## CeBr3Cl (C2/m), interstitial H
ML-r2SCAN+rVV10, against HSE06's band edges results
deepest defect transition level, from the nearer of the VBM and CBM: 0.65 eV

## ordered Mg0.5Zn0.5Se (Pmn2_1, no. 31), arsenic atom occupying a selenium lattice site (AsSe)
ML-r2SCAN+rVV10, against HSE06's band edges results
deepest defect transition level, from the nearer of the VBM and CBM: 1.13 eV

## CdCu2S2Se2Sn (C2, no. 5), nickel atom occupying a copper lattice site (NiCu)
ML-r2SCAN, against HSE06's band edges results
deepest defect transition level, from the nearer of the VBM and CBM: 0.246 eV

## Li3N3Re (P2_1/c, no. 14), hydrogen at an interstitial site (H_i)
ML-r2SCAN, against HSE06's band edges results
deepest defect transition level, from the nearer of the VBM and CBM: 1.14 eV

## ordered Mg0.5Cd0.5GeP2 (I-4, no. 82), vanadium atom occupying a germanium lattice site
ML-r2SCAN, against HSE06's band edges results
deepest defect transition level, from the nearer of the VBM and CBM: 0.79 eV

## Al2CaO4 (Pnma, no. 62), gallium atom occupying a calcium lattice site (GaCa)
ML-r2SCAN, against HSE06's band edges results
deepest defect transition level, from the nearer of the VBM and CBM: 2.45 eV

## ordered AgGaSe0.5S1.5 (C2, no. 5), bismuth atom occupying a selenium lattice site (BiSe)
ML-r2SCAN, against HSE06's band edges results
deepest defect transition level, from the nearer of the VBM and CBM: 0.82 eV

## Ge3O11Sr5 (P-1, no. 2), potassium atom occupying a strontium lattice site (KSr)
ML-r2SCAN, against HSE06's band edges results
deepest defect transition level, from the nearer of the VBM and CBM: 1.57 eV

## Be3N2 (Ia-3, no. 206), lithium atom occupying a beryllium lattice site (LiBe)
ML-r2SCAN, against HSE06's band edges results
deepest defect transition level, from the nearer of the VBM and CBM: 0.64 eV

## SiO2 (P3221), interstitial H
ML-r2SCAN, against HSE06's band edges results
deepest defect transition level, from the nearer of the VBM and CBM: 2.78 eV

## Sr3Y4O9 (P-1), interstitial Sb
ML-r2SCAN, against HSE06's band edges results
deepest defect transition level, from the nearer of the VBM and CBM: 2.23 eV

## Mg18Ni12O40Pd5 (P4_2mc, no. 105), sulfur atom occupying an oxygen lattice site (SO)
ML-r2SCAN, against HSE06's band edges results
deepest defect transition level, from the nearer of the VBM and CBM: 0.64 eV

## Al7As5S3 (R3m, no. 160), platinum atom occupying an arsenic lattice site (PtAs)
ML-r2SCAN+rVV10, against HSE06's band edges results
deepest defect transition level, from the nearer of the VBM and CBM: 0.80 eV

## Al3P4Tl (P-43m, no. 215), platinum atom occupying an aluminum lattice site (PtAl)
ML-r2SCAN, against HSE06's band edges results
deepest defect transition level, from the nearer of the VBM and CBM: 1.09 eV

## Br2NbS2 (C2/m, no. 12), lanthanum atom occupying a niobium lattice site (LaNb)
ML-r2SCAN+rVV10, against HSE06's band edges results
deepest defect transition level, from the nearer of the VBM and CBM: 0.91 eV

## CuK2SnTe (P-1, no. 2), bismuth atom occupying a tin lattice site (BiSn)
ML-r2SCAN, against HSE06's band edges results
deepest defect transition level, from the nearer of the VBM and CBM: 0.417 eV

## Ag3Bi3Se18Sr6Y4 (P2_1, no. 4), magnesium atom occupying a bismuth lattice site (MgBi)
ML-r2SCAN+rVV10, against HSE06's band edges results
deepest defect transition level, from the nearer of the VBM and CBM: 0.250 eV

## CsO6SV (Pbcm, no. 57), nitrogen atom occupying an oxygen lattice site (N_O)
ML-r2SCAN, against HSE06's band edges results
deepest defect transition level, from the nearer of the VBM and CBM: 1.68 eV

## Zr2O2SeS (P21), interstitial H
ML-r2SCAN+rVV10, against HSE06's band edges results
deepest defect transition level, from the nearer of the VBM and CBM: 0.72 eV

## AgMg2GaTe4 (I-42m), interstitial H
ML-r2SCAN+rVV10, against HSE06's band edges results
deepest defect transition level, from the nearer of the VBM and CBM: 1.03 eV

## GaAl3N4 (Pm), Tc on Ga's site
ML-r2SCAN, against HSE06's band edges results
deepest defect transition level, from the nearer of the VBM and CBM: 2.20 eV

## Mg2N3Pa (C2/m, no. 12), oxygen at an interstitial site (O_i)
ML-r2SCAN, against HSE06's band edges results
deepest defect transition level, from the nearer of the VBM and CBM: 1.05 eV

## BeP2N4 (R-3), Ir on P's site
ML-r2SCAN+rVV10, against HSE06's band edges results
deepest defect transition level, from the nearer of the VBM and CBM: 2.53 eV

## La3O6Y (R-3, no. 148), copper at an interstitial site (Cu_i)
ML-r2SCAN, against HSE06's band edges results
deepest defect transition level, from the nearer of the VBM and CBM: 1.67 eV

## HfO2 (P2_1/c, no. 14), yttrium atom occupying a hafnium lattice site (YHf)
ML-r2SCAN, against HSE06's band edges results
deepest defect transition level, from the nearer of the VBM and CBM: 0.77 eV

## AsBiTe3 (P2_1/m, no. 11), palladium atom occupying a bismuth lattice site (PdBi)
ML-r2SCAN+rVV10, against HSE06's band edges results
deepest defect transition level, from the nearer of the VBM and CBM: 0.294 eV

## AlSb (P6_3mc, no. 186), silver at an interstitial site (Ag_i)
ML-r2SCAN, against HSE06's band edges results
deepest defect transition level, from the nearer of the VBM and CBM: 0.307 eV

## ordered LiTa0.25Nb0.75O3 (R3, no. 146), hafnium atom occupying a tantalum lattice site (HfTa)
ML-r2SCAN, against HSE06's band edges results
deepest defect transition level, from the nearer of the VBM and CBM: 1.03 eV

## Ba2O3Pb (P2_13, no. 198), arsenic at an interstitial site (As_i)
ML-r2SCAN, against HSE06's band edges results
deepest defect transition level, from the nearer of the VBM and CBM: 1.84 eV

## stannite Cu2HgS4Sn, hydrogen at an interstitial site (H_i)
ML-r2SCAN, against HSE06's band edges results
deepest defect transition level, from the nearer of the VBM and CBM: 0.101 eV

## BeGeN2 (I-42d, no. 122), hydrogen at an interstitial site (H_i)
ML-r2SCAN, against HSE06's band edges results
deepest defect transition level, from the nearer of the VBM and CBM: 1.01 eV